Surrogate-model predictions for materials that may not exist.

[ML-r2SCAN+rVV10] tetragonal TlInTe2(100) covered by orthorhombic YF3(010), coincidence cell 2 (remark: this method failed a lab check): work of separation = 0.26 J/m²
[ML-r2SCAN+rVV10] orthorhombic Na2S5(011) covered by tetragonal AlInAs2(100) [zincblende (110)] (remark: this method failed a lab check): work of separation = 0.58 J/m²
[ML-r2SCAN+rVV10] cubic CoSi2(111) covered by cubic MnSe(100) (remark: this method failed a lab check): work of separation = 1.33 J/m²
[ML-r2SCAN+rVV10] R-3 Ba2BiSbO6(11-20) on Fd-3m Si(111) (remark: this method failed a lab check): work of separation = 2.28 J/m²